Y2TiAlRh2 [Pnma, orthorhombic] by ML-r²SCAN => spectral width of the hyperbolic regime 0.000 eV
AlAgGe2 [P-3m1, trigonal] by ML-r²SCAN => spectral width of the hyperbolic regime 0.000 eV
Fe2PdAg [I4/mmm] by ML-r²SCAN => spectral width of the hyperbolic regime 0.000 eV
Mg3AuGe6 [R-3m] by ML-r²SCAN => spectral width of the hyperbolic regime 0.000 eV
ScHgGe [Pnma, orthorhombic] by ML-r²SCAN => spectral width of the hyperbolic regime 0.000 eV
Y2MnZn3 [P-6m2] by ML-r²SCAN => spectral width of the hyperbolic regime 0.000 eV
Li2Cu7Zn3 [Fmmm, orthorhombic] by ML-r²SCAN => spectral width of the hyperbolic regime 0.000 eV
Y2NiAl3 [Pmm2, orthorhombic] by ML-r²SCAN => spectral width of the hyperbolic regime 0.000 eV
Zr2Ni2Cu [C2/c] by ML-r²SCAN => spectral width of the hyperbolic regime 0.000 eV
La2Cu3As4Pd3 [C2/m] by ML-r²SCAN => spectral width of the hyperbolic regime 0.000 eV
Mg3N2In [Pmc21] by ML-r²SCAN => spectral width of the hyperbolic regime 1.126 eV
Ca2Ir3Si4 [P6_3/mcm, hexagonal] by ML-r²SCAN => spectral width of the hyperbolic regime 0.000 eV
NbVNi8S2O4 [Pmmm, orthorhombic] by ML-r2SCAN+rVV10 => spectral width of the hyperbolic regime 0.019 eV
La3Ni4Sb2 [C2/m] by ML-r²SCAN => spectral width of the hyperbolic regime 0.000 eV
Hf3Ti3Pt2W2N5 [R-3m] by ML-r2SCAN+rVV10 => spectral width of the hyperbolic regime 0.000 eV
VIn13 [C2/m, monoclinic] by ML-r²SCAN => spectral width of the hyperbolic regime 0.000 eV
Ru3AuSi6 [R-3m, rhombohedral] by ML-r²SCAN => spectral width of the hyperbolic regime 0.001 eV
PdHfSe3 [Pnma] by ML-r²SCAN => spectral width of the hyperbolic regime 0.000 eV
GaTa6Mo5 [Cm, monoclinic] by ML-r²SCAN => spectral width of the hyperbolic regime 0.000 eV
YCuZnBe2 [R3m, rhombohedral] by ML-r²SCAN => spectral width of the hyperbolic regime 0.000 eV
HfZrTiPdPb3 [P4mm, tetragonal] by ML-r²SCAN => spectral width of the hyperbolic regime 0.000 eV
Sr2CuPd4P3 [P-4m2, tetragonal] by ML-r²SCAN => spectral width of the hyperbolic regime 0.000 eV
Ca6Ge2TeSe3 [C2/m] by ML-r2SCAN+rVV10 => spectral width of the hyperbolic regime 0.205 eV
Zr3CoS6 [R-3, rhombohedral] by ML-r²SCAN => spectral width of the hyperbolic regime 0.046 eV